Estimates from a network trained on simulations for real and hypothetical materials (not first-principles results)

Compound & Method & Remark & ΦBn [eV] \\
\hline
Pd5B2 on Ge(001) & ML-r2SCAN with HSE06 band edges & this method failed a lab check & 0.6 \\
CaAu5 on a SiGe(110) substrate & ML-r2SCAN with HSE06 band edges & this method failed a lab check & 0.8 \\
NbH2 on an AlN(000-1) substrate & ML-r2SCAN with HSE06 band edges & this method failed a lab check & 3.3 \\
Fe3Si on a SiGe(110) substrate & ML-r2SCAN with HSE06 band edges & this method failed a lab check & 0.6 \\
ZrCo2 on a GaN(10-10) substrate & ML-r2SCAN with HSE06 band edges & this method failed a lab check & 0.9 \\
CoGa3 on CdTe(001) & ML-r2SCAN with HSE06 band edges & this method failed a lab check & 0.3 \\
LaPd5 on a F-terminated diamond(110) substrate & ML-r2SCAN with HSE06 band edges & this method failed a lab check & 0.5 \\
Nb5Sb4 on AlGaSb2(001) & ML-r2SCAN with HSE06 band edges & this method failed a lab check & 0.6 \\
Ta2Co on N-terminated diamond(111) & ML-r2SCAN with HSE06 band edges & this method failed a lab check & 1.7 \\
YCu5 on a ZnS(001) substrate & ML-r2SCAN with HSE06 band edges & this method failed a lab check & 0.9 \\
ScPd on a β-Ga2O3(100) substrate & ML-r2SCAN with HSE06 band edges & this method failed a lab check & 0.0 \\
YGa on AlGaN2(0001) & ML-r2SCAN with HSE06 band edges & this method failed a lab check & 1.0 \\
Gd on AlN(10-10) & ML-r2SCAN with HSE06 band edges & this method failed a lab check; 4f levels left out & 2.3 \\
Sc2Sb on a ZnO(000-1) substrate & ML-r2SCAN with HSE06 band edges & this method failed a lab check & 0.0 \\
Rh2Sn on an AlP(001) substrate & ML-r2SCAN with HSE06 band edges & this method failed a lab check & 0.8 \\
TiC on a 4H-SiC(000-1) substrate & ML-r2SCAN with HSE06 band edges & this method failed a lab check & 0.4 \\
LaPd3 on a GaAs(001) substrate & ML-r2SCAN with HSE06 band edges & this method failed a lab check & 0.6 \\
HfNi2Ga on an AlSb(001) substrate & ML-r2SCAN with HSE06 band edges & this method failed a lab check & 0.9 \\
ScCu on an AlGaSb2(001) substrate & ML-r2SCAN with HSE06 band edges & this method failed a lab check & 0.2 \\
YCu5 on a Ge(001) substrate & ML-r2SCAN with HSE06 band edges & this method failed a lab check & 0.3 \\
YGe on a GaN(0001) substrate & ML-r2SCAN with HSE06 band edges & this method failed a lab check & 0.9 \\
LaSe on a BeTe(001) substrate & ML-r2SCAN with HSE06 band edges & this method failed a lab check & 1.8 \\
YGa6 on Si(001) & ML-r2SCAN with HSE06 band edges & this method failed a lab check & 0.2 \\
Sc3RuC4 on a Si(001) substrate & ML-r2SCAN with HSE06 band edges & this method failed a lab check & 0.2 \\